Ba3Rh2Zn (Pnma, no. 62); ML-DFT-r2SCAN; maximum Drude plasma frequency: 2.08 eV
Sc3RhAu2In3 (P-62m); ML-DFT-r2SCAN; maximum Drude plasma frequency: 4.57 eV